Neural-network predictions:

ML-r2SCAN+rVV10 run on film of V(110) on LaAlO₃(101̄0) (rhombohedral perovskite type) (remark: this method failed a lab check) finished: separation work = 2.1 J/m^2
ML-r2SCAN+rVV10 with HSE06 band edges run on film of Y(0001) on PbF₂(111) (fluorite type) finished: E_c − E_F at the interface = 1.7 eV